ML-r2SCAN+rVV10 with HSE06 band edges gives a ZrB<sub>12</sub>(110) (Fm-3m)/RuP<sub>2</sub>(101) (Pnnm) Schottky contact (remark: this method failed a lab check) an electron barrier of 0.39 eV.
ML-r2SCAN+rVV10 with HSE06 band edges gives a VIr<sub>3</sub>(110) (Pm-3m)/Al<sub>2</sub>O<sub>3</sub>(0001) (R-3c) Schottky contact (remark: this method failed a lab check) an electron barrier of 4.23 eV.
ML-r2SCAN+rVV10 with HSE06 band edges gives a NbTe<sub>2</sub>(10-1) (C2/m)/GaP(110) (F-43m) Schottky contact (remark: this method failed a lab check) an electron barrier of 1.34 eV.
ML-r2SCAN+rVV10 with HSE06 band edges predicts that a W(100) (Im-3m)/LaAlO<sub>3</sub>(110) (Pm-3m) Schottky contact (remark: this method failed a lab check) has an electron barrier of 0.81 eV.